Estimates, from a fitted model

For each compound: ML-estimated enthalpy of formation [eV per atom]; ML-estimated Debye temperature θ_D [K]; ML-estimated bulk modulus B [gigapascals]
Be0.19Mg0.81O = -3.11 927 170
Br3 Cs1 Pt1 = -1.09 109 13
Zr0.93S1.9O0.1 = -1.84 275 39
Ca5 Lu1 = 0.00 194 21
OsO3 = -0.96 381 190
Al0.8722Fe0.0178B2 = -0.12 871 170
Cl14 Fe3 Na5 = -1.53 211 18
Dy2 Se3 = -2.10 235 71
Co4 H1 Mo2 Na1 S11 = -0.60 252 34
Sn2 W1 = 0.10 297 130
cubic Ba1 Pt3 (Pm-3m) = -0.53 199 120
Cl6 La1 Na1 Rb2 = -2.44 190 18
Pr0.8La0.2N0.94 = -1.61 364 130
Ce1 O4 Se1 = -2.32 357 90
Cl4 Cu2 Zn1 = -1.05 186 25
Eu1 Nb2 O6 = -3.14 429 140
In1 Nd1 O6 Te1 = -2.23 405 140
Ag1 N1 O1 Si1 = -1.31 402 100
As7 Au10 = 0.04 167 90
I5V = -0.35 102 10
Fe2.992O3.9Te0.1 = -1.59 482 170
Ag1 P1 = -0.02 235 65
Ag1 As1 O1 Si1 = -0.90 241 46
Cl1 Nb1 Ta1 = -0.73 237 80